Estimated by a model fitted to DFT

Formula, Case, Theory, "Complex binding energy (N_O (q = +3) + Li_i (q = +1) → (N_O–Li_i) (q = +4), isolated defects minus complex) [eV]"
ferroelectric orthorhombic hafnium oxide, Li–N defect pair (Li_i–N_O), ML-estimated HSE06, -0.3